Surrogate-model predictions

Crystal & Functional & Work of separation per unit area [J/m²] \\
\hline
cubic TbHg(111)/trigonal TiSe₂(0001) & surrogate r²SCAN+rVV10 & 1.9 \\